Machine-learning estimates, not calculations

Compound	Method	Remark	Work of separation W_sep [J/m^2]
R-3m Ba3As2O8(01-12) on Fd-3m MgAl2O4(100)	estimated r2SCAN+rVV10	-	1.22
Ni(100)/ThN(100)	estimated r2SCAN+rVV10	-	3.1
NbPd3(001)/Ta2GaC(0001)	estimated r2SCAN+rVV10	-	5.49
Nb5N6(0001)/ZnGeO3(0001)	estimated r2SCAN+rVV10	this method failed a lab check: work of separation	3.34